Surrogate-model predictions

{"formula": "orthorhombic ZrSi(010)/cubic PtIn2(111) junction", "xc": "ML-estimated r²SCAN+rVV10", "work per unit area to separate the interface into two free surfaces [J/m2]": 1.75}
{"formula": "rhombohedral Bi3Se4(0001)/cubic Ba3SnO(111) junction", "xc": "ML-estimated r²SCAN+rVV10", "work per unit area to separate the interface into two free surfaces [J/m2]": 1.59}
{"formula": "tetragonal FePd(101)/rhombohedral Pt3Te4(0001) junction", "xc": "ML-estimated r²SCAN+rVV10", "work per unit area to separate the interface into two free surfaces [J/m2]": 1.6}
{"formula": "orthorhombic K2S3(100)/monoclinic LuNbO4(110) junction", "xc": "ML-estimated r²SCAN+rVV10", "work per unit area to separate the interface into two free surfaces [J/m2]": 0.68}
{"formula": "Fd-3m TiW(110) [bcc (110)] on Pnma Ir2Si(001)", "xc": "ML-estimated r²SCAN+rVV10", "work per unit area to separate the interface into two free surfaces [J/m2]": 4.93}
{"formula": "rhombohedral MoS2(0001)/rhombohedral LaAlO3(0001) junction", "xc": "ML-estimated r²SCAN+rVV10", "work per unit area to separate the interface into two free surfaces [J/m2]": 0.38}
{"formula": "hexagonal CuS(0001)/cubic K2O(111) junction", "xc": "ML-estimated r²SCAN+rVV10", "remark": "this method failed a lab check: work of separation", "work per unit area to separate the interface into two free surfaces [J/m2]": 0.71}
{"formula": "P-6m2 MoP(0001) on Im-3m W(100)", "xc": "ML-estimated r²SCAN+rVV10", "work per unit area to separate the interface into two free surfaces [J/m2]": 5.82}
{"formula": "rhombohedral NaScO2(10-14)/cubic ZnS(110) junction", "xc": "ML-estimated r²SCAN+rVV10", "work per unit area to separate the interface into two free surfaces [J/m2]": 0.47}
{"formula": "P63/mcm Zr5Si3(0001) on P63/mmc SrIn2P2(0001)", "xc": "ML-estimated r²SCAN+rVV10", "remark": "this method failed a lab check: work of separation", "work per unit area to separate the interface into two free surfaces [J/m2]": 2.47}
{"formula": "tetragonal Y2BiO2(001)/cubic ThTe(100) junction", "xc": "ML-estimated r²SCAN+rVV10", "work per unit area to separate the interface into two free surfaces [J/m2]": 3.52}
{"formula": "orthorhombic Rb2Se3(110)/rhombohedral InSe(0001) junction", "xc": "ML-estimated r²SCAN+rVV10", "work per unit area to separate the interface into two free surfaces [J/m2]": 0.22}
{"formula": "CuZn(110)/polar orthorhombic hafnia-type HfO2(110)", "xc": "ML-estimated r²SCAN+rVV10", "remark": "this method failed a lab check: a work of adhesion's change between two substrates", "reversible work per unit area to separate the interface into two free surfaces [J/m2]": 1.34}
{"formula": "F-43m CdTe(111)B on Fm-3m K2Se(111)", "xc": "ML-estimated r²SCAN+rVV10", "work per unit area to separate the interface into two free surfaces [J/m2]": 0.56}
{"formula": "cubic PbSe(110)/tetragonal CdSnAs2(101) junction", "xc": "ML-estimated r²SCAN+rVV10", "work per unit area to separate the interface into two free surfaces [J/m2]": 0.61}
{"formula": "trigonal ThCu2P2(0001)/monoclinic TiS3(001) junction", "xc": "ML-estimated r²SCAN+rVV10", "work per unit area to separate the interface into two free surfaces [J/m2]": 0.76}
{"formula": "Fm-3m BaF2(111) on I4mm BaSrTi2O6(110) [perovskite (100)]", "xc": "ML-estimated r²SCAN+rVV10", "work per unit area to separate the interface into two free surfaces [J/m2]": 1.09}
{"formula": "cubic LaPd3(100)/hexagonal TaS2(0001) junction", "xc": "ML-estimated r²SCAN+rVV10", "work per unit area to separate the interface into two free surfaces [J/m2]": 2.09}
{"formula": "cubic CoSi2(110)/cubic Gd2O3(110) junction", "xc": "ML-estimated r²SCAN+rVV10", "remark": "this method failed a lab check: work of separation", "work per unit area to separate the interface into two free surfaces [J/m2]": 1.55}
{"formula": "cubic CuAu3(100)/cubic HoS(100) junction", "xc": "ML-estimated r²SCAN+rVV10", "work per unit area to separate the interface into two free surfaces [J/m2]": 2.04}
{"formula": "hexagonal Co(10-10)/orthorhombic Rb2P3(111) junction", "xc": "ML-estimated r²SCAN+rVV10", "remark": "this method failed a lab check: work of separation", "work per unit area to separate the interface into two free surfaces [J/m2]": 1.51}
{"formula": "cubic Li(110)/tetragonal Sr2TiO4(001) junction", "xc": "ML-estimated r²SCAN+rVV10", "remark": "this method failed a lab check: work of separation", "work per unit area to separate the interface into two free surfaces [J/m2]": 0.93}
{"formula": "TiAl(101)/β-silicon nitride-type Si3N4(0001)", "xc": "ML-estimated r²SCAN+rVV10", "remark": "this method failed its lab check", "reversible work per unit area to separate the interface into two free surfaces [J/m2]": 2.93}
{"formula": "Fm-3m RbBr(100) on I-42m Cu2WS4(001)", "xc": "ML-estimated r²SCAN+rVV10", "work per unit area to separate the interface into two free surfaces [J/m2]": 0.17}